Surrogate-model predictions

Q: What does ML-r2SCAN give for vacancy-assisted Be on Hf sites (with V_Hf) in charge state -6 in HfO2 (monoclinic)?
A: The energy barrier for diffusion (excluding formation) is 1.85 eV.